Output of a DFT surrogate.

| crystal | space group | case | theory | remark | result |
|---|---|---|---|---|---|
| SrGeO3(10-1)/GaAs(110) junction | - | - | ML-r²SCAN+rVV10 with HSE06 band edges | - | Ev(SrGeO3) - Ev(GaAs) -3.81 eV |
| orthorhombic F5RbSe | #62 | - | ML-r²SCAN | - | total (electronic + ionic) dielectric constant 5.22 |
| amorphous Ga0.9Sc0.1O1.29N0.14 on GaN | - | - | ML-r²SCAN with hybrid band edges | a learned potential made the glass; this method failed a lab check | conduction-band offset ΔEc (Ga0.9Sc0.1O1.29N0.14 relative to GaN) 0.44 eV |
| orthorhombic Ag2Mg5 | #25 | - | ML-r²SCAN | - | formation energy per atom -0.11 eV per atom |
| hexagonal Pd (palladium) | #191 | dilute Ge dopant | ML-r²SCAN | - | solution enthalpy referenced to the pure solute element -1.43 eV |
| (111) cubic Co2GaSr surface | #225 | - | ML-r²SCAN | - | E_vac − EF 2.41 eV |
| monoclinic AlGeS3Tl | #11 | molybdenum substituting for aluminum | ML-HSE | further charges may be stable | (0/-1) charge transition level above the VBM 0.81 eV |
| monoclinic AgIn5S4Se4 | #14 | - | ML-r²SCAN | - | shear modulus of elasticity 13.7 GPa |